Estimates for ideal, clean interfaces

tetragonal PaAs₂(001)/TiSi₂(001) (Fddd) junction / ML-predicted r²SCAN+rVV10 / ideal work of separation: 1.87 J m-2
P63/mcm Zr5Si3(0001) on P6/mmm TaB2(0001) / ML-predicted r²SCAN+rVV10 / ideal work of separation: 4.5 J m-2
orthorhombic ZnSb(010)/rhombohedral AgScO₂(0001) junction / ML-predicted r²SCAN+rVV10 / ideal work of separation: 1.21 J m-2
tetragonal TaAs(001)/tetragonal HfH₂(112) junction / ML-predicted r²SCAN+rVV10 / ideal work of separation: 3.03 J m-2
Al3Sc(111) on Si-ended V3Si(111) (A15 structure) / ML-predicted r²SCAN+rVV10 (remark: this method has passed no lab check, and failed one on pairs that react) / ideal work of separation: 2.88 J m-2
F-43m InSb(110) on Pca21 ZrO2(110) / ML-predicted r²SCAN+rVV10 / ideal work of separation: 0.61 J m-2
cubic LuS(100)/trigonal Tm₂O₂S(0001) junction / ML-predicted r²SCAN+rVV10 (remark: this method failed a lab check: work of separation) / ideal work of separation: 1.96 J m-2
face-centered cubic Al(111)/orthorhombic Sr₂SnS₄(100) junction / ML-predicted r²SCAN+rVV10 (remark: this method failed a lab check: work of separation) / ideal work of separation: 0.51 J m-2
orthorhombic MgTe₂O₅(110)/orthorhombic Sc₂Te₃(001) junction / ML-predicted r²SCAN+rVV10 / ideal work of separation: 0.72 J m-2
tetragonal AgInS₂(101)/zircon-type HfSiO₄(100) junction / ML-predicted r²SCAN+rVV10 / ideal work of separation: 0.48 J m-2
cubic Cu₃Au(110)/trigonal Ni₂In₃(101̄0) junction / ML-predicted r²SCAN+rVV10 / ideal work of separation: 2.89 J m-2
tetragonal Ga₂Te₅(100)/rhombohedral RbTmS₂(0001) junction / ML-predicted r²SCAN+rVV10 / ideal work of separation: 0.34 J m-2
face-centered cubic Pt(100)/cubic YZn(110) junction / ML-predicted r²SCAN+rVV10 / ideal work of separation: 4.88 J m-2
Pm-3m RuAl(100) on I-42d ZnGeP2(110) / ML-predicted r²SCAN+rVV10 (remark: this method failed a lab check: work of separation) / ideal work of separation: 4.52 J m-2
Fm-3m GdSb(100) on Pm-3m TlCl(100) / ML-predicted r²SCAN+rVV10 (remark: this method failed a lab check: work of separation) / ideal work of separation: 0.62 J m-2
I4/mmm NbGa3(101) on P-3m1 Mg3Nb6O11(10-10) / ML-predicted r²SCAN+rVV10 (remark: this method failed a lab check: work of separation) / ideal work of separation: 1.86 J m-2